{"formula": "Ta2S", "sg": "P4/nmm", "xc": "ML-PBEsol+SOC", "electrical resistivity at 300 K [μΩ cm]": 104}
{"formula": "Zn2Pb", "sg": "Fd-3m", "xc": "ML-PBEsol+SOC", "electrical resistivity at 300 K [μΩ cm]": 20.2}
{"formula": "Co3Si2BiSb2Pb4", "sg": "P-1", "xc": "ML-r2SCAN", "electrical resistivity at 300 K [μΩ cm]": 67}
{"formula": "SnZr2Si3", "sg": "Pmmn", "xc": "ML-r2SCAN", "electrical resistivity at 300 K [μΩ cm]": 22.9}
{"formula": "In2HfGe", "sg": "Fm-3m", "xc": "ML-PBEsol", "electrical resistivity at 300 K [μΩ cm]": 27.5}
{"formula": "Co2NdLaP2N2", "sg": "Cmcm", "xc": "ML-PBEsol", "electrical resistivity at 300 K [μΩ cm]": 44.3}
{"formula": "AsP", "sg": "R-3m", "xc": "ML-r2SCAN", "electrical resistivity at 300 K [μΩ cm]": 41.6}
{"formula": "Ir2BaP4", "sg": "I4/mmm", "xc": "ML-r2SCAN", "electrical resistivity at 300 K [μΩ cm]": 54}
{"formula": "FeSe2", "sg": "Fd-3m", "xc": "ML-PBEsol", "electrical resistivity at 300 K [μΩ cm]": 92}
{"formula": "Mg9Ti10In2Pt24", "sg": "P63/mmc", "xc": "ML-r2SCAN", "electrical resistivity at 300 K [μΩ cm]": 62}
{"formula": "ZnP2", "sg": "P-3m1", "xc": "ML-r2SCAN", "electrical resistivity at 300 K [μΩ cm]": 38.0}
{"formula": "SrPb2Sb2", "sg": "R-3m", "xc": "ML-PBEsol+SOC", "electrical resistivity at 300 K [μΩ cm]": 65}
{"formula": "TbDyIr2Rh2", "sg": "R-3m", "xc": "ML-r2SCAN", "electrical resistivity at 300 K [μΩ cm]": 50}
{"formula": "Zr2P", "sg": "Pnnm", "xc": "ML-PBEsol", "electrical resistivity at 300 K [μΩ cm]": 73}
{"formula": "Pd3Co3La10", "sg": "P-1", "xc": "ML-r2SCAN", "electrical resistivity at 300 K [μΩ cm]": 222}
{"formula": "Pd4SnTaSr4", "sg": "Fdd2", "xc": "ML-PBEsol", "electrical resistivity at 300 K [μΩ cm]": 114}